ML-DFT-r2SCAN predicts that Au3 Cu3 Pt1 (#148) has an interband ε2 at 5 eV of 5.13. ML-DFT-r2SCAN predicts that Fe5 La2 Pd1 Ru1 Sn6 (#5) has an interband ε2 at 5 eV of 9.2. ML-DFT-r2SCAN gives Al3 Hf2 Pt1 (#65) an interband ε2 at 5 eV of 10.3. ML-DFT-r2SCAN gives CaLa2Rh9 (R-3m) an interband ε2 at 5 eV of 7.72. ML-r2SCAN+rVV10 gives Ba8 Ir3 Zr1 (#166) an interband ε2 at 5 eV of 3.08. ML-DFT-r2SCAN gives Bi2 Pd5 Y1 (#139) an interband ε2 at 5 eV of 7.66. ML-DFT-r2SCAN gives F1 Ge3 V5 (#140) an interband ε2 at 5 eV of 10.7. ML-DFT-r2SCAN predicts that Al4 Cu1 Pd1 Sr2 (#38) has an interband ε2 at 5 eV of 4.59. ML-DFT-r2SCAN predicts that Hf1 Ir6 Mo3 Sn2 W3 (#81) has an interband ε2 at 5 eV of 15.0. ML-DFT-r2SCAN predicts that Ag14 Al1 Ga14 Mg7 (#129) has an interband ε2 at 5 eV of 2.88. ML-DFT-r2SCAN gives Ge1 Ir4 Sb3 Sr2 (#115) an interband ε2 at 5 eV of 6.99. ML-DFT-r2SCAN predicts that Fe4 Mo3 Ta1 (#123) has an interband ε2 at 5 eV of 13.2.